Calculated results with some random noise added

Q: What does approximate HSE06 give for a complex of S in place of one As atom and a V_Ga vacancy in In0.5Ga0.5As, with In and Ga in alternate (001) planes (the real alloy is mostly random) (remark: S_As–v_Ga(0) may not be converged; v_Ga can rearrange into a lower defect)?
A: The binding energy (attraction positive) for S_As(+1) + v_Ga(-1) → S_As–v_Ga(0) is 1.02 eV.

Q: What does approximate HSE06 give for a complex of a germanium vacancy and a missing oxygen atom in rutile GeO2 (space group P42/mnm) (remark: v_Ge–v_O(-4) may not be converged; v_Ge–v_O can rearrange into a lower defect; at or just beyond a band edge in HSE06)?
A: The location of ε(-2/-4) above the valence band edge is 3.34 eV.

Task: estimate the approximate HSE06 result for the B_Si substitutional defect next to one H atom in an interstitial position in 3C-SiC.
Answer: binding energy (Fermi level at mid-gap) 2.29 eV

Task: estimate the approximate HSE06 result for Cl on O's site next to F on O's site in monoclinic ZrO2 (space group P21/c).
Answer: complex binding energy for total charge +2 -0.11 eV

Task: estimate the approximate HSE06 result for sulfur migration by the vacancy mechanism in Al2O3 (space group C2/m) (θ-phase, on O's site, paired with a vacancy of O, charge +2).
Answer: hopping barrier for long-range diffusion (along [0 1 0]) 2.28 eV

Q: What does approximate HSE06 give for the Zr_Hf-V_Hf pair in HfO2 (space group Pca21) (remark: Zr_Hf–v_Hf(0) has rearranged away from the named sites; the host may rearrange around Zr_Hf–v_Hf(0); Zr_Hf–v_Hf can rearrange into a lower defect; v_Hf(0) can rearrange into a lower defect; the host may rearrange around v_Hf(0); v_Hf can rearrange into a lower defect)?
A: The binding energy (positive if they attract) (Zr_Hf(0) + v_Hf(0) → Zr_Hf–v_Hf(0)) is -0.1 eV.

Task: estimate the approximate HSE06 result for a complex of a vacant Si site and interstitial H in alpha-quartz SiO2.
Answer: fixed-charge binding energy (q = +1) 2.13 eV

Q: What does approximate HSE06 give for B on Ga's site next to Cd on Ga's site in wurtzite GaN?
A: The +1/0 thermodynamic level (from VBM) is -0.43 eV.

Q: What does approximate HSE06 give for carbon in place of one oxygen atom next to magnesium substituting for indium in bixbyite In2O3 (remark: C_O–Mg_In(+5) may not be converged; C_O–Mg_In(+3) has rearranged away from the named sites)?
A: The E(+5/+3) − E_VBM is 1.6 eV.

Q: What does approximate HSE06 give for substitutional phosphorus on the silicon sublattice next to yttrium in place of one hafnium atom in hafnon, HfSiO4?
A: The binding energy with the Fermi level at the valence band's top is 0.09 eV.

Q: What does approximate HSE06 give for the Al vacancy beside an Y atom occupying an Al site in wurtzite AlN (remark: Y_Al–v_Al can rearrange into a lower defect; v_Al can rearrange into a lower defect)?
A: The neutral-state association energy is -0.14 eV.

Task: estimate the approximate r2SCAN result for the interstitial H atom in charge state +1 in Y2O3 (bixbyite).
Answer: hopping barrier for long-range diffusion (in all three dimensions) 0.4 eV